{"formula": "triclinic H28C19BrN5O7", "sg": "P-1", "xc": "ML-r2SCAN+rVV10", "hole mass [m_e]": 12.3}
{"formula": "La0.5Bi0.5Sc0.5In0.5O3/Sr0.5Ca0.5Sn0.25Ti0.75O3 heterojunction, (001) orientation, at the in-plane lattice constant of NaTaO3", "xc": "an ML model of a dielectric-dependent hybrid + SOC", "remark": "this method failed a lab check", "hole barrier from the first layer into the second [eV]": 1.08}
{"formula": "trigonal In3CuAl2O9", "sg": "P-3m1", "xc": "ML-r²SCAN", "mean electron mass [m_e]": 4.5}
{"formula": "La(ScF4)3", "sg": "P63/m", "xc": "ML-r²SCAN", "electronic permittivity": 2.45}
{"formula": "tetragonal Sc5RhCu4(111) slab", "sg": "P4/mmm", "xc": "ML-RPBE", "adsorption energy of Cl by RPBE [eV]": -2.44}
{"formula": "rhombohedral magnesium metasilicate", "sg": "R-3", "case": "lithium-on-magnesium substitution", "xc": "ML-HSE06", "remark": "further charges may be stable", "transition level above valence band (0/-1) [eV]": 0.83}
{"formula": "film of ScN (100) on LiF (100)", "xc": "ML-r2SCAN+rVV10 with HSE06 band edges", "valence offset (film less substrate) [eV]": 5.74}
{"formula": "P2O3", "sg": "R3m", "xc": "ML-r2SCAN+U", "energy of formation [eV/atom]": -1.66}
{"formula": "amorphous Sb84B16 oxynitride with 50% N", "xc": "ML-r2SCAN+rVV10", "remark": "a learned potential made the glass", "Young's modulus [GPa]": 59}
{"formula": "triclinic SmIn16Cu15Ni14Rh7", "sg": "P1", "xc": "ML-r²SCAN", "plasma frequency [eV]": 3.14}
{"formula": "InAlP (In fraction 0.5)/InAs heterojunction, (110) orientation, at the in-plane lattice constant of GaAs", "xc": "ML-HSE06 + SOC", "remark": "this method failed a lab check", "electron barrier from the first layer into the second [eV]": -0.71}
{"formula": "monoclinic MgBi2O4", "sg": "C2/c", "case": "nitrogen-on-oxygen substitution", "xc": "ML-HSE06", "remark": "further charges may be stable", "transition level above valence band (+1/0) [eV]": 0.98}
{"formula": "tetragonal Bi2B3Br3(213) slab", "sg": "I4/mcm", "xc": "ML-r2SCAN+rVV10", "surface energy [J/m2]": 0.17}
{"formula": "orthorhombic Sr4Ga3Ge(031) slab", "sg": "Pmm2", "xc": "ML-r2SCAN+rVV10", "work function [eV]": 3.00}
{"formula": "Ta2Se/4H-SiC (0001) interface", "xc": "ML-r²SCAN", "interface energy [J/m²]": 1.31}
{"formula": "NaLiBeF4", "sg": "Cmcm", "xc": "ML-r²SCAN", "mean electron mass [m_e]": 0.66}
{"formula": "AlTaO4", "sg": "C2/m", "case": "Ti on Al's site", "xc": "ML-DD-RSH-CAM", "remark": "further charges may be stable", "transition level above valence band (+1/0) [eV]": 4.70}
{"formula": "Co3Zr gate electrode on SiO2", "xc": "ML-r²SCAN", "remark": "a learned potential made the glass; this method failed a lab check", "effective work function [eV]": 3.85}
{"formula": "ZrSnO4", "sg": "I41/a", "case": "neutral O vacancy, O-rich", "xc": "ML-r²SCAN", "defect formation energy [eV]": 3.85}
{"formula": "trigonal Ca6N3H2I", "sg": "P-3m1", "xc": "ML-HSE06", "estimated band gap [eV]": 3.12}
{"formula": "amorphous B51H29Si20 at 2.564 g/cm³", "xc": "ML-r2SCAN+rVV10", "remark": "a learned potential made the glass", "formation energy [eV/atom]": 0.26}
{"formula": "tetragonal CoMnTeO6", "sg": "P42nm", "xc": "ML-r2SCAN+U", "bulk modulus [GPa]": 205}
{"formula": "Ti3Sb/CdS (0001) interface", "xc": "ML-r2SCAN with HSE06 band edges", "remark": "this method failed a lab check", "electron barrier [eV]": -0.30}
{"formula": "perovskite scandium chromite(100) slab", "case": "from the bulk band edges", "xc": "ML-HSE06", "ionization energy [eV]": 6.56}